According to ML-HSE06, C substituting for Sn in strontium stannate [I4/mcm] (remark: further charges may be stable) has a (+1/0) level relative to the valence band maximum of 1.0 eV. At the ML-r2SCAN level, YIn₃/InAlP₂(110) shows an interface energy E_int of 0.3 J/m^2. At the ML-HSE06 level, C10H6AgN6O8 [P-1] shows a predicted band gap of 2.7 eV. According to ML-HSE06, ZnNi₂F₆ [P4₂/mnm] has an ion-clamped dielectric constant of 2.4. According to ML-r2SCAN, K₅Na₃₅Sn₇GeP₂₄ [P-1] has an incompressibility of 29 GPa. At the ML-r2SCAN level, ScNiPtCu [I4/mmm] shows a plasma energy of 4.1 eV. At the ML-r2SCAN level, Sr₄ScTaO₈ [Cmmm] shows a formation energy per atom of -3.4 eV/atom. According to ML-r2SCAN+rVV10, amorphous Ta–Ba–O (26.5 at.% Ta, 3.6 at.% Ba and 69.9 at.% O) (remark: a learned potential made the glass) has an energy of formation from the elements of -3.1 eV/atom. According to ML-r2SCAN, LaPt₂/O-terminated diamond(110) has an interface energy E_int of 0.3 J/m^2. At the ML-r2SCAN level, a pair of Mg_Sc and Sc_Mg antisite defects in Sc₂Mg₃Cu₂ [Cmmm] (charge: 0) shows a close anti-site pair energy of 0.7 eV. According to ML-r2SCAN, LiGe₂Te₃ (110) [P4/mmm] has an E_surf of 0.2 J/m^2. According to ML-HSE06, the (130) surface of MgZn2Te3O12 [P4/m] (from the bulk band edges) has an ionization potential (IP) of 8.9 eV.